Calculated results with some random noise added

polar orthorhombic HfO2, first-neighbour pair formed by one Y atom in place of a host Hf atom and a single Si atom replacing Hf | approximate HSE06 (remark: the host may rearrange around Si_Hf–Y_Hf(+2); the host may rearrange around Y_Hf(+1)) | binding energy when E_F lies at the host's own trapped hole's level 0.67 eV
4H-SiC [P63mc], F on C's site next to vanadium (V, which isn't a vacancy) on Si's site | approximate HSE06 | binding energy (positive if they attract) (Fermi level at mid-gap) 1.14 eV
c-BN, single N vacancy with the B monovacancy as its nearest neighbour | approximate HSE06 (remark: v_N can rearrange into a lower defect) | Fermi-level-dependent binding energy at mid-gap 3.69 eV
diamond cubic Si [Fd-3m], As on Si's site next to interstitial C | approximate HSE06 | stabilization energy of the pair in As_Si(+1) + C_i(0) → As_Si–C_i(+1) 0.51 eV
β-Ga2O3, Ga vacancy beside substitutional Si on the Ga sublattice | approximate HSE06 (remark: the host may rearrange around Si_Ga–v_Ga(+1); Si_Ga–v_Ga can rearrange into a lower defect) | ε(+1/-2) referenced to the valence band edge 1.49 eV
C, Pt_int in the 0 charge state, diamond-cubic | approximate HSE06 | migration barrier (in all three dimensions) 4.89 eV
alpha-GaN, Mn_Ga-N_i pair | approximate HSE06 | depth of the +1/0 level below the CBM 2.5 eV
m-ZrO2, Ta on Zr's site next to Y on Zr's site | approximate HSE06 (remark: the host may rearrange around Y_Zr(+1)) | binding energy with the Fermi level at the host's own trapped hole's level 0.05 eV
alpha-Al2O3 [R-3c], complex of titanium on the aluminum site and zinc in place of one aluminum atom | approximate HSE06 | binding energy (positive if they attract) (Fermi level at the valence band's top) -0.01 eV
HfZrO4 [Pc], complex of substitutional Sr on the Hf sublattice and Ti substituting for Hf, an ordered alloy | approximate HSE06 (remark: the host may rearrange around Sr_Hf–Ti_Hf(0)) | neutral-state association energy 0.99 eV
α-quartz SiO2, nearest-neighbor pair of Ge on the Si site and Ge at a Si site | approximate HSE06 (remark: Ge_Si–Ge_Si(-2) has rearranged away from the named sites; some electrons of Ge_Si–Ge_Si(-2) may be the host's own; the host may rearrange around Ge_Si–Ge_Si(-2)) | thermodynamic charge transition level (0/-2) from the valence band 6.66 eV
zinc-blende InP [F-43m], nearest-neighbor pair of a vacant P site and Be on the In site | approximate HSE06 | transition level above valence band (+2/0) 0.27 eV
HfSiO4 [I41/amd], nearest-neighbor pair of Y at a Hf site and Y at a Hf site | approximate HSE06 | charge-conserving binding energy for Y_Hf(0) + Y_Hf(0) → Y_Hf–Y_Hf(0) -0.43 eV
wurtzite AlN, Ca_Al-V_Al pair | approximate HSE06 (remark: Ca_Al–v_Al can rearrange into a lower defect; v_Al can rearrange into a lower defect) | binding energy (positive if they attract) (Ca_Al(-1) + v_Al(-2) → Ca_Al–v_Al(-3)) -0.26 eV
A-La2O3, substitutional Hf on the La site paired with a single Al atom replacing La at nearest-neighbour distance | approximate HSE06 (remark: the host may rearrange around Al_La–Hf_La(+2)) | ε(+2/+1) − E_V 0.81 eV